ML-r2SCAN predicts that Dy2AgGa3 (Pmm2) has a formation energy of -0.64 eV per atom. ML-r²SCAN+rVV10 gives WBiS (P-3m1) a formation energy of -0.25 eV per atom.